Within ML-r²SCAN, the Fe-Al compound Fe7Al3 (C2/m, #12) is found to have a modulus of the electron spin polarization P(EF) of 35 %.
CeBAl4Ge2 (R-3m) was studied in ML-r²SCAN, where its modulus of the electron spin polarization P(EF) equals 14 %.
the Co-Rh-Zn compound CoRh6Zn3 (P21/m, #11) was studied in ML-r²SCAN, where its modulus of the electron spin polarization P(EF) equals 1 %.
Within ML-r²SCAN, the Fe-La-Pd compound Fe2LaPd (Fm-3m, #225) is found to have a modulus of the electron spin polarization P(EF) of 40 %.
Within ML-r²SCAN, the V-Tc-Ru compound V4TcRu (Cmmm, #65) is found to have a modulus of the electron spin polarization P(EF) of 4 %.
Within ML-r²SCAN, the Ce-Pt-In compound CePt4In (F-43m, #216) is found to have a modulus of the electron spin polarization P(EF) of 24 %.
Within ML-r²SCAN, CaIr3B2 (calcium iridium boride) (P-4m2, #115) is found to have a modulus of the electron spin polarization P(EF) of 4 %.
FeC3Mg2 (P-3m1, #164) was studied in ML-r²SCAN+rVV10, where its modulus of the electron spin polarization P(EF) equals 1 %.